# Properties predicted by machine learning

Formula	Space group	System	Method	Remark	Result
ZnGe4Rh3Pb2	Cmmm, No. 65	(131) face	ML-DFT-r2SCAN	-	surface energy per unit area 0.78 J/m2
Tc(H2PO4)2·2H2O	P2_1/c, No. 14	-	ML-r²SCAN+U+rVV10 and HSE06	-	high-frequency dielectric constant 2.59
Ca5PdO6	C2/m, No. 12	-	ML-DFT-HSE06	-	predicted bandgap energy 3.22 eV
Ba3As14	P21/c	(010) surface, from the bulk band edges	ML-DFT-HSE06	-	ionization potential (IP) 4.79 eV
melt-quenched amorphous ZrTiOx (Zr:Ti = 75:25)	-	-	ML-r²SCAN+rVV10	a learned potential made the glass	Young's modulus (Y) 138 GPa
orthorhombic KAuO2 (010)/hexagonal Al5C3N (0001)	-	-	ML-r²SCAN+rVV10	this method failed a lab check	separation work 0.30 J/m2
Ba2In2TeF14	R-3m, No. 166	-	ML-DFT-r2SCAN	-	effective mass (holes) 7.3 m_0
cubic KMgF3 (100)/monoclinic ZrS3 (001)	-	-	ML-r²SCAN+rVV10	this method failed a lab check	separation work 0.33 J/m2
interface of KTaO3 with LaAlxSc1−xO3 (x = 0.5) (substrate: K0.5Ag0.5Ta0.75Sb0.25O3(001))	-	-	an ML model of a dielectric-dependent hybrid + spin-orbit coupling	this method failed a lab check	valence band step from LaAl0.5Sc0.5O3 to KTaO3 -0.07 eV
NiHgS2	I-42d, No. 122	-	ML-r²SCAN+rVV10	-	predicted bandgap energy 0.13 eV
Sr2TaMoO6	I4/m, No. 87	-	ML-r²SCAN+U	-	conduction-band effective mass 0.70 m_0
luzonite-type InGa3N4	-	neutral N vacancy defect (VN), N-rich	ML-DFT-r2SCAN	-	E_form 2.22 eV
Rh2S3	R-3, No. 148	-	ML-DFT-HSE06	-	predicted bandgap energy 0.74 eV
Na3GaAs2	Ibam, No. 72	at T = 300 K	ML-r²SCAN+rVV10	-	isotopically pure lattice thermal conductivity 1.17 W m-1 K-1
hexagonal LaGa2 (0001)/tetragonal TiAl (110)	-	-	ML-r²SCAN+rVV10	this method failed a lab check	separation work 2.68 J/m2
CaMg2Bi2	P-3m1, No. 164	substitutional Li impurity at the Mg site (LiMg)	ML-DFT-HSE06	further charges may be stable	acceptor ionization energy (0/−1) 0.00 eV